Estimates from a network trained on simulations for real and hypothetical materials

## InGeAs (P-3m1)
ML-r²SCAN+rVV10 results
density of states at the Fermi level: 0.0469 per eV per atom

## LuMoO₄F (P1̄, #2), calculated at 300 K
ML-r2SCAN meta-GGA results
phonon frequency below which 90% of the heat is carried: 190 cm^-1

## Rb₂Na₁₂SbAsSe₁₂ (P1̄, #2)
ML-r2SCAN meta-GGA results
electron mass parallel to the c-axis: 0.74 mₑ

## ZnGa₂Si₂ (P4/mbm, #127)
ML-r2SCAN meta-GGA results
interband contribution to ε2 at 1.25 eV: 52.0

## HfNbSi (I4/mmm, #139)
ML-r2SCAN meta-GGA results
interband contribution to ε2 at 5 eV: 8.9

## Ba₂Pd₄P₃ (I4̄m2, #119)
ML-r2SCAN meta-GGA results
interband contribution to ε2 at 1 eV: 18.0

## Sr₂GaAgSnS₆ (C2, #5)
ML-r²SCAN+rVV10 results
speed of sound (longitudinal): 4.00 km/s

## YMgPd (P6̄2m, #189)
ML-r2SCAN meta-GGA results
interband contribution to ε2 at 1.5 eV: 19.6